All values below are estimates from a machine-learned model of what the named method would give, not calculations or measurements. Some random noise has been added.

Next is one Cr atom in an interstitial position at the interface of Si(001) with an overlayer of a-Al2Ti2O7 (remark: an idealized interface; a learned potential made the glass), where ML-predicted DFT-r2SCAN puts the minimum segregation energy (interface minus semiconductor interior, at the most favourable site) at about 0.0 eV.
The value we adopt for the ML-predicted r²SCAN+rVV10 relaxed interfacial work of separation of Mo(110) on Mo2N(001) with 0.12 ML of Ti where the two meet (remark: this method has passed no lab check, and failed one on pairs that react) is 4.01 J/m2.
For the hydrogen–boron complex (H(O)–B(i)) in θ-Al2O3 (C2/m), the ML-predicted DFT-HSE06 pairing energy for neutral pair from neutral constituents (energy released on pairing) is 1.48 eV.
For a substitutional chromium impurity next to a substitutional indium impurity in Si-I, we find the ML-predicted DFT-HSE06 binding energy (positive if they attract) (between neutral defects) to be about 0.65 eV.
The table lists the ML-predicted DFT-HSE06 interstitial detachment energy (cost of moving the added interstitial far from the cluster, all species neutral) for diamond-cubic Ge (Fd-3m) containing one vanadium atom in an interstitial position attached to a monovacancy with four S substituted in its first shell as 2.46 eV.
Our ML-predicted r²SCAN+rVV10 estimate of the work of separation after relaxation for corundum-structured Al2O3(0001) coated with Sn(100), with 11.9 S atoms per square nanometre at the boundary (remark: this method failed a lab check: a work of adhesion's change between two substrates) is 0.54 J/m2.
